solid solution of phosphorus in aluminum at a temperature of 550 K / ML-r2SCAN / ΔG$_{seg}$ at grain boundaries -0.6 eV
ZnCoGeO$_{4}$ (Cmcm) / ML-r²SCAN+U / conduction-band effective mass 0.3 m0
PtSi (011) contact on CaPdF$_{6}$ (01$\bar{1}$2) / ML-r²SCAN+rVV10 with HSE06 band edges (remark: this method failed a lab check) / n-SBH 1.0 eV
Li$_{2}$C$_{2}$O$_{4}$ (P2$_{1}$/c) / ML-r2SCAN / bulk modulus K 44 GPa
Sc2Zn16In (R3m) / ML-r2SCAN / shear modulus G 59 GPa
MgNi$_{2}$As$_{2}$ (I4/mmm) / ML-r2SCAN / shear modulus G 22 GPa
Zn in Ag at 500 K / ML-r2SCAN / ΔG$_{seg}$ at grain boundaries -0.1 eV
SrInP (Pnma) / ML-r²SCAN+rVV10 / bulk modulus K 48 GPa
boron silicon aluminum oxynitride glass (Si/(B+Si+Al) = 0.36, Al/(B+Si+Al) = 0.22, N/(N+O) = 0.23) / ML-r²SCAN+rVV10 (remark: a learned potential made the glass) / energy of formation from the elements -2.4 eV/atom
S$_{0.61}$Si$_{0.28}$Ga$_{0.11}$ glass / an ML model of a learned potential / volumetric mass density 2.1 g/cm^3
Pb$_{2}$HgSnSe$_{4}$ (I$\bar{4}$2m) / ML-r²SCAN+rVV10 / mean linear CTE at 300 K 16 ×10⁻⁶ K⁻¹
NbVO$_{5}$ (P4/n), (100) slab / ML-r2SCAN / specific surface energy 0.6 J/m²